Surrogate-model predictions

Q: What does ML-r2SCAN+rVV10 give for SrO$_2$(001) with a Rb$_2$TeCl$_6$(100) overlayer?
A: The work of separation is 0.19 J/m².

Task: estimate the ML-r2SCAN+rVV10 result for Ge(100) with an Y$_2$BiO$_2$(001) overlayer (remark: this method failed a lab check: work of separation).
Answer: work of separation 2.67 J/m²